Values estimated by a neural network for possibly hypothetical materials (not simulated directly)

| compound | symmetry | case | method | remark | result |
|---|---|---|---|---|---|
| UIn3Fe3O12 | Cm | - | ML-r2SCAN+SOC | - | conduction spin splitting coefficient α 0.0843 eV Å |
| aluminum vanadate | P1̄ | - | ML-r²SCAN | - | Young's modulus 158 GPa |
| Ca2 Hf1 O4 | Pbam | - | ML-DD-r2SCANH with spin-orbit coupling | - | excess of the least direct gap over the band gap by DD-r2SCANH 0.025 eV |
| Br1 Er1 O4 W1 | C2/m | point defect O_Br, in the growth that favours it most | ML-r2SCAN with HSE06 band edges | further charges may be stable | formation energy with Fermi level at valence band top (charge 0) 2.33 eV |
| Ba1 Mg1 N4 Se3 Sn3 | P2₁/c | - | ML-r2SCAN+rVV10 shifted to the HSE06 gap | - | refractive index at long wavelengths 2.63 |
| Al1 Ba1 Ga1 Te4 | P4/nbm | - | ML-r2SCAN+rVV10 | - | highest phonon frequency 344 cm-1 |
| hafnium-silicon-nitrogen-hydrogen glass (20 at.% Hf, 27 at.% Si, 23 at.% N and 30 at.% H, mass density 2.708 g cm⁻³) | - | - | ML-r2SCAN+rVV10 | a learned potential made the glass; the potential biases the coordination | mean coordination 4.4 |
| Al5 In2 | C2/m | - | ML-r²SCAN | - | reflectance (650 nm) 89.6 % |